# Surrogate-model predictions for known or invented materials (not first-principles results)

Calculations on silver on the magnesium site (Ag_Mg) in AgMg2AlTe4 (I-42m) with ML-r2SCAN+rVV10 with HSE06 band edges (remark: further charges may be stable) yield a charge-state transition level (-/0) referenced to the VBM of 0.58 eV.